Surrogate-model predictions for materials that may not exist (not simulated directly)

According to ML-r2SCAN, Y2RhPtZn (space group No. 44) has a shear modulus of 36.4 GPa.

According to ML-r2SCAN+U, a clinopyroxene NaFeGe2O6(100) slab has a surface energy of 1.03 J/m².

According to ML-r2SCAN, the (111) surface of Gd4GeO8 (space group Pnma) has a surface energy of 1.07 J/m².

At the ML-r2SCAN level, cobalt in rhodium at 400 K shows a free energy of segregation to grain boundaries of -0.18 eV.

At the ML-HSE06 level, BaLaZnRhO6 (space group No. 7) shows an estimated band gap of 1.25 eV.

At the ML-r2SCAN level, paired Ni-on-Hf and Hf-on-Ni antisites in HfNi12Zn3 (space group No. 229) (charge: 0) shows an energy to exchange two nearby atoms of 0.52 eV.

At the ML-r2SCAN with HSE06 band edges level, Mo3P/SiGe(110) (remark: this method failed a lab check) shows an electron barrier of 0.67 eV.

According to ML-r2SCAN, selenium in copper at 650 K has a free energy of segregation to grain boundaries of -0.81 eV.